crystal & symmetry & system & functional & result \\
\hline
CrBr$_3$(0001) (R-3) with a CeO$_2$(111) (Fm-3m) overlayer & - & - & ML-r2SCAN+rVV10 with HSE06 band edges & conduction band offset E$_c$(CeO$_2$) − E$_c$(CrBr$_3$) 1.00 eV \\
NiRhTeO6 & P42nm & - & ML-PBEsol+U & absolute value of the hydrostatic piezoelectric modulus d$_h$ 0.32 pC/N \\
RbHfPS$_5$ & Cm & - & ML-r2SCAN+rVV10 & E$_{coh}$ with spin-orbit coupling 4.44 eV atom⁻¹ \\
ScPd$_2$AlGa$_2$ & P-3m1 & - & ML-r2SCAN & −ε$_1$/ε$_2$ at 633 nm 0.42 \\
MgCuAl & Amm2 & - & ML-r2SCAN & sound velocity v$_T$ (shear mode) 3.72 km/s \\
Ca2AuMn4Ge3 & Pmma & - & ML-r2SCAN & elastic constant C$_{13}$ 41 GPa \\
MgGa$_2$PtSeS$_3$ & P2$_1$3 & at a temperature of 300 K & ML-r2SCAN & lattice thermal conductivity at a crystallite size of 100 nm 2.35 W/m·K \\
orthorhombic IrLiSe4O10 & Pnc2 & - & ML-r2SCAN+U and HSE06 & below-gap reflectance 0.114 \\